Rough figures, taken from calculations and perturbed at random

Task: estimate the approximate DFT-HSE06 result for Ga_Al–Hᵢ in α-Al₂O₃ (space group R3̄c) (remark: some electrons of Ga_Al–H_i(-2) may be the host's own; Ga_Al–H_i(-3) has rearranged away from the named sites; some electrons of Ga_Al–H_i(-3) may be the host's own).
Answer: (-2/-3) thermodynamic transition level above the valence band edge 7.51 eV

Q: What does approximate DFT-HSE06 give for Al_Si–V_Si in 3C-SiC (space group F4̄3m) (remark: Al_Si–v_Si(0) can rearrange into a lower defect; Al_Si–v_Si(-1) can rearrange into a lower defect; Al_Si–v_Si can rearrange into a lower defect)?
A: The (0/-1) thermodynamic transition level above the valence band edge is 0.49 eV.

Q: What does approximate DFT-HSE06 give for Be_Ga–Mn_Ga in GaN?
A: The (0/-1) thermodynamic transition level above the valence band edge is 1.61 eV.

Task: estimate the approximate DFT-HSE06 result for Al_La–Y_La in hexagonal La₂O₃ (space group P3̄m1) (remark: the host may rearrange around Al_La–Y_La(+1)).
Answer: (+1/0) thermodynamic transition level above the valence band edge 0.24 eV

Task: estimate the approximate DFT-HSE06 result for F_O–Y_Hf in o-HfO₂ (space group Pca2₁).
Answer: (0/-2) thermodynamic transition level above the valence band edge 5.83 eV

Task: estimate the approximate DFT-HSE06 result for Ga on Mg's site next to N on O's site in MgO (space group Fm-3m).
Answer: (+1/0) thermodynamic transition level above the valence band edge 1.74 eV

Q: What does approximate DFT-HSE06 give for V_In–Fᵢ in cubic In₂O₃ (remark: v_In–F_i(-2) can rearrange into a lower defect; the host may rearrange around v_In–F_i(-2); v_In–F_i(-4) may not be converged; v_In–F_i can rearrange into a lower defect; at or just beyond a band edge in HSE06)?
A: The (-2/-4) thermodynamic transition level above the valence band edge is 2.58 eV.